Machine-learning estimates, not calculations

Q: What does estimated DFT-HSE06 give for N on O's site next to Y on Zr's site in HfZrO4 (space group Pc) (an ordered alloy) (remark: shallow levels aren't counted)?
A: The (+3/+2) triple donor level above the valence band is 1.31 eV.